## Zr8O3N9 in R-3
ML-DFT-r2SCAN results
direction-averaged coefficient of linear thermal expansion (CLTE) at room temperature: 6.9 ppm/°C

## monoclinic K3Sm2Bi2AuO10 in C2/c
ML-DFT-r2SCAN results
direction-averaged coefficient of linear thermal expansion (CLTE) at room temperature: 10.1 ppm/°C

## Tc3C in P-4m2
ML-DFT-r2SCAN results
direction-averaged coefficient of linear thermal expansion (CLTE) at room temperature: 5.9 ppm/°C

## orthorhombic ScNi2B in Pnma
ML-DFT-r2SCAN results
direction-averaged coefficient of linear thermal expansion (CLTE) at room temperature: 9.6 ppm/°C

## Ba2ZnN in Pmmn
ML-r2SCAN, quasi-harmonic to first order results
mean linear thermal expansion coefficient at room temperature from r2SCAN: 17.9 ppm/°C

## tetragonal CuNiPt6Rh in I-4m2
ML-r2SCAN, quasi-harmonic to first order results
mean linear thermal expansion coefficient at room temperature from r2SCAN: 9.8 ppm/°C

## monoclinic Pd3PtB4 in P21/m
ML-DFT-r2SCAN results
direction-averaged coefficient of linear thermal expansion (CLTE) at room temperature: 8.8 ppm/°C

## orthorhombic GdZnC7N11 in Ama2
ML-r2SCAN, quasi-harmonic to first order results
mean linear thermal expansion coefficient at room temperature from r2SCAN: 9.6 ppm/°C

## orthorhombic TiGeO4 in F222
ML-r2SCAN, quasi-harmonic to first order results
mean linear thermal expansion coefficient at room temperature from r2SCAN: 0.8 ppm/°C

## monoclinic Ta6C2Sb5 in C2/m
ML-r2SCAN, quasi-harmonic to first order results
mean linear thermal expansion coefficient at room temperature from r2SCAN: 8.4 ppm/°C

## monoclinic strontium tungstate in P2/c
ML-r2SCAN, quasi-harmonic to first order results
mean linear thermal expansion coefficient at room temperature from r2SCAN: 11.7 ppm/°C

## triclinic Gd4Sn3O12 in P-1
ML-DFT-r2SCAN results
direction-averaged coefficient of linear thermal expansion (CLTE) at room temperature: 6.7 ppm/°C

## monoclinic YSb3Se6 in Pm
ML-r2SCAN+rVV10, quasi-harmonic to first order results
mean linear thermal expansion coefficient at room temperature from r2SCAN: 13.0 ppm/°C

## ScIn49Cu4Pt8 in P4/mbm
ML-DFT-r2SCAN results
direction-averaged coefficient of linear thermal expansion (CLTE) at room temperature: 17.2 ppm/°C

## monoclinic Mg3Sc2UB2O12 in P2/c
ML-r2SCAN+U results
direction-averaged coefficient of linear thermal expansion (CLTE) at room temperature: 7.0 ppm/°C

## rhombohedral KHf3N4 in R3m
ML-r2SCAN, quasi-harmonic to first order results
mean linear thermal expansion coefficient at room temperature from r2SCAN: 8.2 ppm/°C

## trigonal MnAl2MoAu10 in P-3m1
ML-DFT-r2SCAN results
direction-averaged coefficient of linear thermal expansion (CLTE) at room temperature: 15.7 ppm/°C

## triclinic Si3B4 in P1
ML-DFT-r2SCAN results
direction-averaged coefficient of linear thermal expansion (CLTE) at room temperature: 3.9 ppm/°C

## tetragonal Mg3Cu2 in I4/mmm
ML-DFT-r2SCAN results
direction-averaged coefficient of linear thermal expansion (CLTE) at room temperature: 19.8 ppm/°C

## rhombohedral strontium orthovanadate in R-3m
ML-r2SCAN+rVV10, quasi-harmonic to first order results
mean linear thermal expansion coefficient at room temperature from r2SCAN: 14.2 ppm/°C

## cubic Lu3Cu3Bi4 in I-43d
ML-r2SCAN, quasi-harmonic to first order results
mean linear thermal expansion coefficient at room temperature from r2SCAN: 15.5 ppm/°C

## rhombohedral aluminum fluoride in R-3c
ML-DFT-r2SCAN results
direction-averaged coefficient of linear thermal expansion (CLTE) at room temperature: 17.6 ppm/°C

## tetragonal Ba2AuGa4Al3 in P-4m2
ML-r2SCAN, quasi-harmonic to first order results
mean linear thermal expansion coefficient at room temperature from r2SCAN: 16.4 ppm/°C

## orthorhombic Ca5Al in Ibam
ML-DFT-r2SCAN results
direction-averaged coefficient of linear thermal expansion (CLTE) at room temperature: 18.5 ppm/°C

## CaMgGa4Te4Se4 in Pban
ML-r2SCAN+rVV10 results
direction-averaged coefficient of linear thermal expansion (CLTE) at room temperature: 11.3 ppm/°C

## hexagonal beryllium oxide in P63mc
ML-DFT-r2SCAN results
direction-averaged coefficient of linear thermal expansion (CLTE) at room temperature: 5.0 ppm/°C

## cubic Nb3Cr3GaGe in Ia-3
ML-r2SCAN, quasi-harmonic to first order results
mean linear thermal expansion coefficient at room temperature from r2SCAN: 9.1 ppm/°C

## tetragonal Ti3Pt4Bi4 in I-42m
ML-r2SCAN, quasi-harmonic to first order results
mean linear thermal expansion coefficient at room temperature from r2SCAN: 7.9 ppm/°C

## EuSn3O4 in P21
ML-r2SCAN, quasi-harmonic to first order results
mean linear thermal expansion coefficient at room temperature from r2SCAN: 13.2 ppm/°C

## La5Y5Al4Bi2F2 in Pm
ML-DFT-r2SCAN results
direction-averaged coefficient of linear thermal expansion (CLTE) at room temperature: 11.4 ppm/°C

## orthorhombic La4AlN4 in Pna21
ML-DFT-r2SCAN results
direction-averaged coefficient of linear thermal expansion (CLTE) at room temperature: 8.4 ppm/°C

## monoclinic Hf2S3 in Cc
ML-r2SCAN, quasi-harmonic to first order results
mean linear thermal expansion coefficient at room temperature from r2SCAN: 8.8 ppm/°C